Surrogate-model predictions

formula; case; method; result
3C-SiC; O atom at an interstitial site in the +2 charge state; ML-r2SCAN; diffusion barrier 3.47 eV
monoclinic HfO2; extra, interstitial fluorine atom paired with interstitial nitrogen; ML-predicted HSE06; binding energy of the neutral pair 2.26 eV